# Estimates from a network trained on simulations for known or invented materials

ML-DFT (r2SCAN) gives Mn₃Ni₂Y₃ (P-62m, #189) a resistivity times mean free path along best axis of 18.1 ×10⁻¹⁶ Ω m².
ML-DFT (r2SCAN) predicts that GaPd₅Pt₆ (Immm, #71) has a resistivity times mean free path along best axis of 7.6 ×10⁻¹⁶ Ω m².
ML-DFT (r2SCAN) predicts that Ag₂Pd₉Pt₃Ti₂ (I-4m2, #119) has a resistivity times mean free path along best axis of 14.8 ×10⁻¹⁶ Ω m².
ML-r2SCAN+U gives Ba4YTi5O15 (C2/m) a resistivity times mean free path along best axis of 40.3 ×10⁻¹⁶ Ω m².
ML-DFT (r2SCAN) gives Al₂Pd₈Zr (C2/m, #12) a resistivity times mean free path along best axis of 13.2 ×10⁻¹⁶ Ω m².
ML-DFT (r2SCAN) gives AgWZn (I4mm, #107) a resistivity times mean free path along best axis of 10.0 ×10⁻¹⁶ Ω m².
ML-DFT (r2SCAN) predicts that LaMn2CS (R-3m) has a resistivity times mean free path along best axis of 28.5 ×10⁻¹⁶ Ω m².
ML-DFT (r2SCAN) gives In₂N₉W₃Zn₃ (R3m, #160) a resistivity times mean free path along best axis of 27.0 ×10⁻¹⁶ Ω m².